{"compound": "K2HgAcF8", "space_group": "P-1", "method": "ML-HSE06 hybrid DFT", "electronic dielectric constant": 2.34}
{"compound": "Ca3MnTi2O9", "space_group": "P-3m1", "method": "ML-r2SCAN meta-GGA", "predicted bandgap [eV]": 2.06}
{"compound": "TlCr3Se5", "space_group": "C2/m", "system": "Vac_{Se}, in the growth limit that most favours this defect", "method": "ML-r2SCAN+rVV10 with HSE06 band edges", "remark": "further charges may be stable", "ΔHf (EF = E_VBM + Eg/2) [eV]": 1.60}
{"compound": "InF3(01-12) [R-3c]/SrTiO3(110) [Pm-3m] heterojunction", "method": "ML-r2SCAN+rVV10 with HSE06 band edges", "valence band offset ΔEv (positive if lower in SrTiO3) [eV]": -3.39}
{"compound": "Ba2Nb2O7", "space_group": "Cc", "method": "ML-r2SCAN meta-GGA", "remark": "without LO-TO splitting", "top zone-centre optical mode [1/cm]": 857}
{"compound": "Rb2ErAlO4", "space_group": "I-4", "method": "ML-PBE0", "remark": "without LO-TO splitting", "top zone-centre optical mode [1/cm]": 819}
{"compound": "(201)-oriented Ga5Si4Ge2Au10 surface", "space_group": "C2/c", "method": "ML-r2SCAN meta-GGA", "surface energy γ [J/m^2]": 0.74}
{"compound": "CaAl2O4", "space_group": "Fd-3m", "method": "ML-r2SCAN+U", "hole effective mass mh* [m0]": 3.4}
{"compound": "SrCO3(101) [Pnma]/Mg2Sn(110) [Fm-3m] heterojunction", "method": "ML-r2SCAN+rVV10 with HSE06 band edges", "valence band offset ΔEv (positive if lower in Mg2Sn) [eV]": -4.92}
{"compound": "YAg2SbSe4", "space_group": "Imma", "method": "ML-r2SCAN+rVV10", "hole effective mass mh* [m0]": 0.260}
{"compound": "Sr3Nb2O7", "space_group": "I4/mmm", "method": "ML-r2SCAN+rVV10", "formation energy [eV atom⁻¹]": -3.13}
{"compound": "Mg4Te3S", "space_group": "R3m", "method": "ML-r2SCAN and r2SCAN+rVV10", "electronic dielectric constant": 4.75}